{"formula": "TaS2/4H-SiC(0001) interface", "xc": "ML-r2SCAN with HSE06 band edges", "remark": "this method failed a lab check", "n-SBH [eV]": 0.29}
{"formula": "Ti on 4H-SiC(000-1)", "xc": "ML-r2SCAN with HSE06 band edges", "remark": "this method failed a lab check", "n-SBH [eV]": 0.65}
{"formula": "Pd2Si on 3C-SiC(001)", "xc": "ML-r2SCAN with HSE06 band edges", "remark": "this method failed a lab check", "n-SBH [eV]": 0.56}
{"formula": "Pd5B2 on β-Ga2O3(001)", "xc": "ML-r2SCAN with HSE06 band edges", "remark": "this method failed a lab check", "n-SBH [eV]": 0.63}
{"formula": "PdCu3/GaP(001) interface", "xc": "ML-r2SCAN with HSE06 band edges", "remark": "this method failed a lab check", "n-SBH [eV]": 1.26}
{"formula": "NiP3/GaN(10-10) interface", "xc": "ML-r2SCAN with HSE06 band edges", "remark": "this method failed a lab check", "n-SBH [eV]": 0.69}
{"formula": "V3Ir/InGaP2(001) interface", "xc": "ML-r2SCAN with HSE06 band edges", "remark": "this method failed a lab check", "n-SBH [eV]": 0.81}
{"formula": "Er2Pt/GaN(0001) interface", "xc": "ML-r2SCAN with HSE06 band edges", "remark": "this method failed a lab check; 4f levels left out", "n-SBH [eV]": 0.88}
{"formula": "TaNi2Ga/c-BN(001) interface", "xc": "ML-r2SCAN with HSE06 band edges", "remark": "this method failed a lab check", "n-SBH [eV]": 3.07}
{"formula": "Pt3Zn on Si(111)", "xc": "ML-r2SCAN with HSE06 band edges", "remark": "this method failed a lab check", "n-SBH [eV]": 0.72}
{"formula": "Ti2Ga3/GaN(0001) interface", "xc": "ML-r2SCAN with HSE06 band edges", "remark": "this method failed a lab check", "n-SBH [eV]": 0.45}
{"formula": "Ti2Cu3/β-Ga2O3(001) interface", "xc": "ML-r2SCAN with HSE06 band edges", "remark": "this method failed a lab check", "n-SBH [eV]": 0.00}
{"formula": "LaPd3/GaN(0001) interface", "xc": "ML-r2SCAN with HSE06 band edges", "remark": "this method failed a lab check", "n-SBH [eV]": 0.97}
{"formula": "VH2/ZnS(001) interface", "xc": "ML-r2SCAN with HSE06 band edges", "remark": "this method failed a lab check", "n-SBH [eV]": 1.19}
{"formula": "Ti3Au/AlN(0001) interface", "xc": "ML-r2SCAN with HSE06 band edges", "remark": "this method failed a lab check", "n-SBH [eV]": 2.63}
{"formula": "Be5Au/β-Ga2O3(100) interface", "xc": "ML-r2SCAN with HSE06 band edges", "remark": "this method failed a lab check", "n-SBH [eV]": -0.13}